# Values estimated by a neural network

[ML-r2SCAN+rVV10] hexagonal Ba2 Rh1 (P6_3mc): intensity reflection coefficient at 550 nm = 43.3 %
[ML-DFT-r2SCAN] MgHfRhTe (P4mm): intensity reflection coefficient at 550 nm = 39.9 %